Crystal  Method  Valence offset (film less substrate) [eV]
P4/nmm AcOBr(001) on Pbam PbZrO3(001)  ML-r2SCAN+rVV10 with HSE06 band edges  -1.97